These calculated values have been blurred a little, so none is exact.

Method: approximate r2SCAN; property: metastable (−/0) charge transition level above the VBM; structure: Al_Hf–N_O in monoclinic HZO (Pc, ordered alloy); value: 2.25 eV.
We report the approximate HSE06 metastable (−/0) charge transition level above the VBM for O_F–O_F in fluorite calcium fluoride as 5.63 eV.
Here the metastable (2−/−) charge transition level above the VBM for Ca on Al's site next to interstitial H in wurtzite AlN (P63mc) is given by approximate HSE06 as about 2.6 eV.
Based on approximate r2SCAN, the metastable (0/+) charge transition level above the VBM for Mg on Hf's site next to W on Hf's site in monoclinic HfO2 (P21/c) is estimated at -0.04 eV.
Going by approximate r2SCAN, the metastable (0/+) charge transition level above the VBM for C_O–Si_Hf in orthorhombic hafnium oxide (Pca2_1) should be 2.9 eV.
The approximate r2SCAN functional places the metastable (−/0) charge transition level above the VBM for As_Si–F_O in α-quartz silica at 6.93 eV.
The approximate HSE06 prediction for the metastable (4−/3−) charge transition level above the VBM of Ge_Al–Zn_Al in alpha-alumina (remark: some electrons of Ge_Al–Zn_Al(-4) may be the host's own; Ge_Al–Zn_Al(-4) may not be converged) is 8.3 eV.
For the metastable (+/2+) charge transition level above the VBM for As_Si–Si_i in diamond cubic silicon (Fd-3m), the approximate r2SCAN value is about -0.21 eV.
If approximate r2SCAN is used for P_Si–O_i in 4H-silicon carbide (P6_3mc), the resulting metastable (−/0) charge transition level above the VBM is 0.6 eV.
The short answer is that the approximate HSE06 metastable (2−/−) charge transition level above the VBM for Hf_Si–O_N in β-silicon nitride (P6_3/m) (remark: the host may rearrange around Hf_Si–O_N(-1)) is about 5.0 eV.
When C_O–S_O in monoclinic gallium oxide (remark: C_O–S_O(+4) may not be converged; the host may rearrange around C_O–S_O(+4)) is treated with approximate HSE06, the metastable (3+/4+) charge transition level above the VBM is 1.57 eV.
The approximate HSE06 functional places the metastable (+/2+) charge transition level above the VBM for N_Te–P_Te in zinc-blende ZnTe (remark: the host may rearrange around N_Te–P_Te(+2); a lower state of N_Te–P_Te(+1) may be missing) at 0.1 eV.
